Values estimated by a neural network.

Ba$_{3}$HfSe$_{5}$ (space group P-1), calculated at 300 K; ML-r²SCAN; κ$_{lat}$ without phonon-isotope scattering: 0.75 W/m-K